Surrogate-model predictions

When Fm-3m Pt(111) on Imm2 Cu2GeTe3(101) is calculated with ML-predicted r²SCAN+rVV10, the W_sep is 2.2 J m⁻².
We ran ML-predicted r²SCAN+rVV10 on BaS(100) deposited on RbLaS2(0001) and found that its W_sep is 0.2 J m⁻².